Estimates, from a fitted model

# ML-estimated formation enthalpy [eV/atom]; ML-estimated shear modulus μ [gigapascals]; ML-estimated volume per atom [Å³]; ML-estimated bulk modulus [GPa]
SNi₂, -0.37 52 12.5 139
SnIF₃ (Pnma), -1.98 10 22 19.4
GeSe₂Cl₁₂, -0.62 5.1 29 9.3
Rb2SCl6, -1.18 8 27 16.0
sodium beryllium hydride NaBeH₃ (P2₁/c), -0.22 22 10.0 24.6
Cd2Ge, 0.01 26 23 59
Ge₂Au, 0.01 34 19.2 94
K₂N₂H₂O₅, -0.89 7.6 14.4 15.9